Estimates for ideal, clean interfaces

B2 SmRh(100)/rhombohedral Al<sub>2</sub>O<sub>3</sub>(0001) stack
functional: estimated r2SCAN+rVV10
remark: this method failed a lab check: work of separation
W<sub>sep</sub>: 2.17 J/m2

P63/mmc Re(10-10) on Pm-3m TiIr3(111)
functional: estimated r2SCAN+rVV10
W<sub>sep</sub>: 5.34 J/m2

R-3c InF3(01-12) on R-3m RbTbSe2(10-14)
functional: estimated r2SCAN+rVV10
W<sub>sep</sub>: 0.71 J/m2

cubic TiN(100)/tetragonal MoB(001) stack
functional: estimated r2SCAN+rVV10
W<sub>sep</sub>: 3.78 J/m2

cubic TaIr<sub>3</sub>(100)/orthorhombic Ba<sub>3</sub>P<sub>4</sub>(110) stack
functional: estimated r2SCAN+rVV10
remark: this method failed a lab check: work of separation
W<sub>sep</sub>: 2.7 J/m2

trigonal Ag<sub>2</sub>F(10-10)/tetragonal Ga<sub>2</sub>Te<sub>5</sub>(121) stack
functional: estimated r2SCAN+rVV10
remark: this method failed a lab check: work of separation
W<sub>sep</sub>: 0.99 J/m2

cubic LaRh<sub>2</sub>(111)/tetragonal TiSb<sub>2</sub>(112) stack
functional: estimated r2SCAN+rVV10
W<sub>sep</sub>: 3.02 J/m2

tetragonal Pr<sub>2</sub>O<sub>2</sub>Te(101)/cubic GaAs(111)B stack
functional: estimated r2SCAN+rVV10
W<sub>sep</sub>: 1.02 J/m2

R-3m PdCoO2(01-12) on Cmc21 Sr2Nb2O7(010)
functional: estimated r2SCAN+rVV10
remark: this method failed a lab check: work of separation
W<sub>sep</sub>: 0.8 J/m2

B2 NdCd(100)/trigonal Sm<sub>2</sub>O<sub>2</sub>Se(01-11) stack
functional: estimated r2SCAN+rVV10
remark: this method failed a lab check: work of separation
W<sub>sep</sub>: 2.08 J/m2

CrSi2-type TaGe<sub>2</sub>(10-11)/orthorhombic HfSi<sub>2</sub>(021) stack
functional: estimated r2SCAN+rVV10
W<sub>sep</sub>: 2.7 J/m2

face-centered cubic Pt(100)/cubic Na<sub>2</sub>Se(111) stack
functional: estimated r2SCAN+rVV10
remark: this method failed a lab check: work of separation
W<sub>sep</sub>: 1.07 J/m2